Surrogate-model predictions for real and hypothetical materials (not first-principles results)

HfN(100)/ML SnSe<sub>2</sub> junction by ML-r²SCAN+rVV10 with HSE06 band edges (remark: this method failed a lab check) -> Schottky barrier height for electrons 0.00 eV
monolayer arsenene on VTe2 by ML-r²SCAN+rVV10 with HSE06 band edges (remark: this method failed a lab check) -> Schottky barrier height for electrons 1.19 eV
Ni(111)/ML GeS junction by ML-r²SCAN+rVV10 with HSE06 band edges (remark: this method failed a lab check) -> Schottky barrier height for electrons 0.93 eV
ZrSiS/ML HfS<sub>2</sub> junction by ML-r²SCAN+rVV10 with HSE06 band edges (remark: this method failed a lab check) -> Schottky barrier height for electrons 0.27 eV
PtTe/ML PbI<sub>2</sub> junction by ML-r²SCAN+rVV10 with HSE06 band edges (remark: this method failed a lab check) -> Schottky barrier height for electrons 0.56 eV
monolayer WSe2 on Ag(110) by ML-r²SCAN+rVV10 with HSE06 band edges (remark: this method failed a lab check) -> Schottky barrier height for electrons 0.49 eV
monolayer Bi2Se3 on Ta2Se by ML-r²SCAN+rVV10 with HSE06 band edges (remark: this method failed a lab check) -> Schottky barrier height for electrons -0.78 eV
CuZn(110)/ML TiS<sub>3</sub> junction by ML-r²SCAN+rVV10 with HSE06 band edges (remark: this method failed a lab check) -> Schottky barrier height for electrons 0.18 eV